Crystal & Symmetry & Functional & Long-wavelength refractive index \\
\hline
trigonal BiNiIO$_{6}$ & No. 163 & ML-r2SCAN+U shifted to the HSE06 gap & 2.2 \\
monoclinic Ba$_{4}$CaGeBr$_{6}$F$_{6}$ & No. 15 & ML-r2SCAN+rVV10 shifted to the HSE06 gap & 1.8 \\
SrMn2(PO4)2 & P-1 & ML-r2SCAN+U shifted to the HSE06 gap & 1.7 \\
orthorhombic C$_{5}$HF$_{4}$Sr & No. 18 & ML-r2SCAN+rVV10 shifted to the HSE06 gap & 1.7 \\
triclinic Bi$_{2}$O(SeO$_{4}$)$_{2}$ & No. 2 & ML-r2SCAN shifted to the HSE06 gap & 2.0 \\
monoclinic Ba$_{2}$Li$_{2}$PaS$_{5}$ & No. 12 & ML-r2SCAN+rVV10 shifted to the HSE06 gap & 2.2 \\
tetragonal KPb & No. 142 & ML-r2SCAN shifted to the HSE06 gap & 3.8 \\
monoclinic GeSi$_{2}$O$_{2}$ & No. 4 & ML-r2SCAN shifted to the HSE06 gap & 2.5 \\
monoclinic NaYPb$_{2}$Cl$_{8}$ & No. 10 & ML-r2SCAN+rVV10 shifted to the HSE06 gap & 1.9 \\
rhombohedral TlMn$_{4}$O$_{8}$ & No. 166 & ML-r2SCAN+U shifted to the HSE06 gap & 2.3 \\
SrTiO3 & C2/c & ML-r2SCAN+U shifted to the HSE06 gap & 1.9 \\
SrZnOTe & P3 & ML-r2SCAN shifted to the HSE06 gap & 2.3 \\
triclinic SrLiCrGa$_{2}$Te$_{5}$S & No. 2 & ML-r2SCAN+rVV10 shifted to the HSE06 gap & 2.9 \\
CsRbSc10Se16 & C2/m & ML-r2SCAN shifted to the HSE06 gap & 2.6 \\
C32H36MoN4 & P-1 & ML-r2SCAN+rVV10 shifted to the HSE06 gap & 1.9 \\
triclinic TlIO$_{3}$ (thallium(I) iodate) & No. 1 & ML-r2SCAN shifted to the HSE06 gap+SOC & 2.1 \\